ML-DFT (r2SCAN) gives Mg4Ru2GaSi (P-6m2) a bulk elastic modulus of 96 GPa. ML-DFT (r2SCAN) gives orthorhombic GaWNb$_{14}$ (Imma) a bulk elastic modulus of 180 GPa. ML-DFT (r2SCAN) predicts that cubic Al$_3$Co$_2$Si (Fd-3m) has a bulk elastic modulus of 165 GPa. ML-DFT (r2SCAN) gives tetragonal Au$_3$DySm$_2$Sb$_4$ (I-42d) a bulk elastic modulus of 84 GPa. ML-r2SCAN+rVV10 predicts that Be3Al2In2Sb4P2 (P-1) has a bulk elastic modulus of 63 GPa. ML-DFT (r2SCAN) predicts that Yb9Sc9Al3Sn3O20 (P-3m1) has a bulk elastic modulus of 127 GPa. ML-r2SCAN+rVV10 gives monoclinic C$_{17}$H$_{16}$N$_2$O$_5$ (Cc) a bulk elastic modulus of 14.2 GPa. ML-DFT (r2SCAN) gives tetragonal AlLa$_3$Ba$_8$Si$_3$Ge$_9$ (I-4m2) a bulk elastic modulus of 42.1 GPa. ML-r2SCAN+U+rVV10 predicts that orthorhombic ZnBa$_2$Si$_2$O$_7$ (Pna2$_1$) has a bulk elastic modulus of 86 GPa. ML-DFT-PBEsol predicts that LaMgN3 (P-1) has a bulk elastic modulus of 98 GPa. ML-DFT (r2SCAN) gives CsLi3Ge4 (P-43m) a bulk elastic modulus of 22.7 GPa. ML-r2SCAN+rVV10 gives rhombohedral SnZnSb$_4$As$_6$ (R3m) a bulk elastic modulus of 45.0 GPa.